# Approximate values from a learned model for possibly hypothetical materials

When Sr2Pt4ZnIn3 (P-4m2) is calculated with ML-DFT (r2SCAN), the plasma frequency ωp is 4.6 eV.

When crystalline V3AlN4 on amorphous ZrO2 is calculated with ML-DFT (r2SCAN) (remark: a learned potential made the glass; this method failed a lab check), the effective work function of the metal on the dielectric is 3.7 eV.